Surrogate-model predictions for known or invented materials

| formula | symmetry | case | functional | remark | result |
|---|---|---|---|---|---|
| La2AuTe4 | P21/m | (011) surface | ML-RPBE | - | hydrogen adsorption energy calculated with the RPBE functional 0.29 eV |
| V10Mo8PW3 | P4/mmm | (110) surface | ML-r²SCAN+rVV10 | - | work function 4.71 eV |
| InxGa1−xSb (x = 0.4375)/InxAl1−xSb (x = 0.75) heterostructure grown on In0.625Ga0.375Sb(001) | - | - | ML-HSE06 + spin-orbit coupling | this method failed a lab check | VBO (In0.4375Ga0.5625Sb − In0.75Al0.25Sb) 0.12 eV |
| Al4InSb5Zr10 | Cmcm | - | ML-r²SCAN+rVV10 | - | G-modulus 64 GPa |
| AsNbRu | P-62m | - | ML-DFT (r2SCAN) | - | bulk modulus B_0 232 GPa |
| MgHf4In5 | P4/mmm | (113) surface | ML-DFT (r2SCAN) | - | work function 4.10 eV |
| a-Fe-Co-Ta-Ga (18 at.% Co, 17 at.% Ta and 11 at.% Ga, balance Fe) | - | - | ML-DFT (r2SCAN) | a learned potential made the glass; the modulus is about 15% above a fully relaxed glass's | elastic modulus (E) 147 GPa |
| melt-quenched amorphous strontium aluminum oxide (Sr0.87Al0.13O1.065) | - | - | ML-r²SCAN with HSE06's shift | a learned potential made the glass; this method failed a lab check | predicted E_Tauc 3.90 eV |
| tetragonal TeO2 (110)/tetragonal CaMoO4 (112) interface | - | - | ML-r²SCAN+rVV10 with HSE06 band edges | - | VBO (TeO2 − CaMoO4) 1.48 eV |
| KY2SbTe2 | Pm | - | ML-r²SCAN+rVV10 | - | average electron effective mass 0.42 m_0 |
| IN3O3Se | R3 | - | ML-hybrid DFT (HSE06) | - | predicted band gap E_g 3.02 eV |
| cubic K2SiF6 (110)/tetragonal FeGa3 (101) interface | - | - | ML-r²SCAN+rVV10 with HSE06 band edges | - | VBO (K2SiF6 − FeGa3) -6.33 eV |
| CoInNp4O12PdSc | P-1 | In–Pd antisite pair, charge: 0 | ML-DFT (r2SCAN) | - | formation energy of a close antisite pair 1.03 eV |
| In (101) on spinel-structured MgAl2O4 (001) | - | - | ML-r²SCAN+rVV10 with HSE06 band edges | - | barrier height Φ_Bn 2.96 eV |
| GaAs1−xSbx (x = 0.9375)/GaP1−xSbx (x = 0.875) heterostructure grown on InP(001) | - | - | ML-HSE06 + spin-orbit coupling | this method failed a lab check | CBO (GaP0.125Sb0.875 − GaAs0.0625Sb0.9375) 0.00 eV |
| Im-3m V(110) on F-43m TmNiSb(110) | - | - | ML-r²SCAN+rVV10 | this method failed a lab check | interfacial work of separation 3.30 J/m^2 |
| Y7Co14BC | C2/m | - | ML-DFT (r2SCAN) | - | G-modulus 41.3 GPa |
| AsLiS4Se | I-4 | - | ML-GW (G0W0@r²SCAN) | - | predicted band gap E_g 3.01 eV |
| melt-quenched amorphous titanium gallium yttrium oxide (Ti0.52Ga0.36Y0.12O1.76) | - | - | ML-DFT (r2SCAN) | a learned potential made the glass | predicted band gap including tail states 3.12 eV |
| MnO3Sr | R-3 | - | ML-r²SCAN, quasi-harmonic to first order | - | r2SCAN-calculated average linear thermal expansivity at T = 300 K 8.6 10⁻⁶/K |
| La3PS3 | Pnma | (100) surface | ML-r²SCAN+D4 | - | IP 4.78 eV |
| InMnSnTe3 | Cm | - | ML-r²SCAN+rVV10 | - | predicted band gap E_g 0.32 eV |
| tetragonal Ba2SnO4 (001)/HfO2 (010) [Pbca] interface | - | - | ML-r²SCAN+rVV10 with HSE06 band edges | - | VBO (Ba2SnO4 − HfO2) 0.20 eV |
| GeILiS4Sr | I-4 | - | ML-hybrid DFT (HSE06) | - | predicted band gap E_g 2.76 eV |
| Ba7CuO12Pt2 | C2 | Ba–Cu antisite pair, charge: 0 | ML-DFT (r2SCAN) | - | formation energy of a close antisite pair 2.15 eV |
| P63/mmc Be(0001) on Fm-3m VN(100) | - | - | ML-r²SCAN+rVV10 | this method failed a lab check | interfacial work of separation 1.72 J/m^2 |
| CuZn (110) on orthorhombic perovskite-structured YAlO3 (010) | - | - | ML-r²SCAN+rVV10 | this method failed a lab check | interfacial work of separation 1.86 J/m^2 |
| Fe6GaZn | P-6m2 | - | ML-DFT (r2SCAN) | - | G-modulus 59 GPa |
| melt-quenched amorphous titanium aluminum oxide (Ti0.84Al0.16O1.92) | - | - | ML-DFT (r2SCAN) | a learned potential made the glass | static k value 26.8 |
| crystalline W3MoN4 deposited on amorphous Al2O3, with 7 O/nm² at the interface | - | - | ML-DFT (r2SCAN) | a learned potential made the glass; this method failed a lab check | effective gate work function φ_m,eff 5.77 eV |
| Au3B6Co20 | Fm-3m | Co–Au antisite pair, charge: 0 | ML-DFT (r2SCAN) | - | formation energy of a close antisite pair 0.15 eV |
| La6Mg5Sb | Cmmm | (130) surface | ML-DFT (r2SCAN) | - | surface energy γ 0.82 J/m^2 |